ML estimates for possibly hypothetical materials (not first-principles results)

ML-r2SCAN gives Ti3Ta2Mn3 (Immm, orthorhombic) an estimated band gap of 0.00 eV. ML-r²SCAN+rVV10 gives a-B2O3–SiO2–Nb2O5 (32.8 mol% B2O3, 47.3 mol% SiO2, 19.8 mol% Nb2O5) (remark: a learned potential made the glass) a Young's modulus of elasticity of 45.5 GPa. ML-r²SCAN with HSE06 band edges gives Al_C in LiB13C2 (Imma, orthorhombic) (remark: further charges may be stable) a trap level E_t − E_v (1+/0) of 1.30 eV. ML-r2SCAN predicts that TaIrCuAl (F-43m) has a formation enthalpy of -0.53 eV per atom. ML-r²SCAN+rVV10 gives P21/c HfO2 (10-1) deposited on Pnma Li3PO4 (101) (remark: this method failed a lab check) a W_sep of 1.48 J/m2. ML-r2SCAN gives V_S^0 in Na2Ba3CdAs2S2 (P-3m1, trigonal) (S-rich regime) an E_form of 5.15 eV. ML-HSE06, on the structure from r²SCAN+U predicts that WV4O9 (P4/n) has a high-frequency dielectric constant of 5.64. ML-r2SCAN gives Pb3Sb4O9 (R3, rhombohedral) an effective mass of a hole (m*_h) of 2.74 m0. ML-r²SCAN+rVV10 gives P4/nmm LaCuOS (102) deposited on C2/m Y2Si2O7 (110) (remark: this method failed a lab check) a W_sep of 1.13 J/m2. ML-r²SCAN+rVV10 gives TiHgTe3 (Pnma, orthorhombic) an isotopically pure average lattice thermal conductivity at 300 K (r2SCAN, BTE) of 0.88 W m-1 K-1. ML-HSE06 predicts that a-TeO2–MgO (72 mol% TeO2, 28 mol% MgO) (remark: a learned potential made the glass) has an estimated band gap including tail states of 3.51 eV. ML-HSE06 gives NaAlTi3O8 (Cm, monoclinic) an estimated band gap of 4.28 eV. ML-HSE06+SOC gives GaAs0.3125P0.6875/In0.375Ga0.625P on InP(001) (remark: this method failed a lab check) a valence band lineup (first layer measured from the second layer) of 0.23 eV. ML-r²SCAN+rVV10 with HSE06 band edges gives F_S in NbS3 (P-1, triclinic) (remark: further charges may be stable) a trap level E_t − E_v (0/1-) of 0.75 eV. ML-r2SCAN predicts that CaMo2O7(110) (C2/c, monoclinic) has a surface energy σ of 0.28 J/m2. ML-r2SCAN gives amorphous SiO2/HfO2 with a mixed-oxide dipole layer (75% La, 25% P) (remark: a learned potential made the glass; this method failed a lab check; the HfO2 is largely crystalline) a threshold-voltage change (ΔV_TH) of -0.558 V.